Within ML-r2SCAN meta-GGA, iron in aluminum at 550 K is found to have a GB segregation free energy of -0.4 eV.
Within ML-r2SCAN meta-GGA, nickel in rhodium at 500 K is found to have a GB segregation free energy of -0.2 eV.
Within ML-r2SCAN meta-GGA, F in Au at 900 K is found to have a GB segregation free energy of -0.4 eV.
chlorine in silver at 750 K was studied in ML-r2SCAN meta-GGA, where its GB segregation free energy equals -0.5 eV.
Within ML-r2SCAN meta-GGA, mercury in copper at 500 K is found to have a GB segregation free energy of -0.5 eV.
rhodium in nickel at 650 K was studied in ML-r2SCAN meta-GGA, where its GB segregation free energy equals -0.2 eV.
oxygen in rhodium at 600 K was studied in ML-r2SCAN meta-GGA, where its GB segregation free energy equals -1.2 eV.
chromium in tungsten at 400 K was studied in ML-r2SCAN meta-GGA, where its GB segregation free energy equals -0.7 eV.
boron in cobalt at 500 K was studied in ML-r2SCAN meta-GGA, where its GB segregation free energy equals -1.5 eV.
vanadium in platinum at 800 K was studied in ML-r2SCAN meta-GGA, where its GB segregation free energy equals 0.0 eV.
Within ML-r2SCAN meta-GGA, Re in Pd at 900 K is found to have a GB segregation free energy of -0.2 eV.
tantalum in tungsten at 550 K was studied in ML-r2SCAN meta-GGA, where its GB segregation free energy equals -0.2 eV.
hydrogen in molybdenum at 900 K was studied in ML-r2SCAN meta-GGA, where its GB segregation free energy equals -0.8 eV.
Sb in W at 600 K was studied in ML-r2SCAN meta-GGA, where its GB segregation free energy equals -1.8 eV.
Within ML-r2SCAN meta-GGA, As in Al at 700 K is found to have a GB segregation free energy of -0.5 eV.
O in Co at 400 K was studied in ML-r2SCAN meta-GGA, where its GB segregation free energy equals -1.1 eV.